amorphous HfO2-Al2O3-Y2O3-Nb2O5 (19 mol% Al2O3, 18.3 mol% Y2O3 and 3.5 mol% Nb2O5, balance HfO2) | ML-r2SCAN+rVV10 (remark: a learned potential made the glass) | formation energy -3.61 eV/atom
amorphous H42N29Sr29 (density 2.188 g/cm³) | ML-r2SCAN (remark: a learned potential made the glass) | static dielectric constant 12.0
amorphous Zr42Se32S26 | ML-r2SCAN+rVV10 (remark: a learned potential made the glass) | Young's modulus 76 GPa
RbIn(SO4)2 (space group C2/m) | ML-r2SCAN | hole mass 4.1 m_e
LuSbS3 (space group I4/mmm) | ML-r2SCAN+rVV10 (remark: without LO-TO splitting) | highest zone-center phonon 319 cm⁻¹
ordered Nb0.5Ta0.5Al3 (space group P4/mmm), (111) face | ML-r2SCAN | surface energy 1.95 J/m²
BaAg5 (space group F-43m) | ML-r2SCAN | estimated band gap 0.00 eV
Ho (space group Im-3m), dilute Pd solute | ML-r2SCAN | heat of solution from its element -1.20 eV
HfZr2 (space group P-62m), neutral V_{Hf}, Hf-rich | ML-r2SCAN | formation energy 2.82 eV
BaAuIn4 (space group Cmcm), (010) face | ML-r2SCAN | work function 3.90 eV
BeCuAgGeS4 (space group Immm) | ML-HSE06 | formation energy -0.50 eV per atom
Y4GeTe3 (space group I4/mmm) | ML-r2SCAN+rVV10 | shear modulus 39.7 GPa
SrHgSi4 (space group F222) | ML-HSE06 | estimated band gap 0.00 eV
C30H34Co2N4O8 (space group P-1) | ML-HSE06 | estimated band gap 3.64 eV
SrGa2Te4 (space group Fddd) | ML-r2SCAN | bulk modulus 27.2 GPa
CaIn6Sn (space group P4/mmm) | ML-revTPSS | estimated band gap 0.00 eV